Machine-learning estimates for real and hypothetical materials

When the (Al_Dy + Dy_Al) defect complex in Dy2ScAlO6 (No. 14) (charge: 0) is calculated with ML-DFT-r2SCAN, the energy to exchange two nearby atoms is 3.4 eV.

We ran ML-DFT-r2SCAN on Ba and N on each other's sites in BaN2 (C2/c) (charge: 0) and found that its energy to exchange two nearby atoms is 7.1 eV.

We ran ML-DFT-r2SCAN on Mo and Ta on each other's sites in TaMoN (P4/nmm) (charge: 0) and found that its energy to exchange two nearby atoms is 1.6 eV.

When the (Sn_Hg + Hg_Sn) defect complex in HgSnS3 (No. 20) (charge: 0) is calculated with ML-DFT-r2SCAN, the energy to exchange two nearby atoms is 1.0 eV.